compound; space group; functional; estimated band gap [eV]
PbGeClF3; P2_13, no. 198; ML-r2SCAN+rVV10; 4.4
Mg5Y2LiB16; C2/m, no. 12; ML-r2SCAN meta-GGA; 0.0
PdCo3Si4; R-3m, no. 166; ML-r2SCAN meta-GGA; 0.0
Cu2SrTe2; C2/c; ML-r2SCAN+rVV10; 1.0
Ni5Zr3YSb5; P1, no. 1; ML-r2SCAN+rVV10; 0.5
Ag2NiSc6; P-62m, no. 189; ML-r2SCAN meta-GGA; 0.0
LiCd6; P4/mmm; ML-OFR2; 0.0
Bi2RhSr; P4/nmm, no. 129; ML-r2SCAN+rVV10; 0.0
Sc4Se3SF4; P3m1, no. 156; ML-r2SCAN+D4; 1.8
KZr2P3Se6S6; R-3c; ML-r2SCAN meta-GGA; 1.9
YScMn2Si2C; Cm; ML-r2SCAN meta-GGA; 0.0
Bi3La19Ba5S29; P1, no. 1; ML-r2SCAN+rVV10; 1.1
Al4Mn3Si4Ge2; P4/nmm, no. 129; ML-r2SCAN meta-GGA; 0.0
InAu4Pt; Cmmm, no. 65; ML-r2SCAN meta-GGA; 0.0
Cu2Li4SbSeS2; Cmc2_1, no. 36; ML-vdW-DF3-opt2; 0.0
TiSb4; Ibam, no. 72; ML-r2SCAN+rVV10; 0.0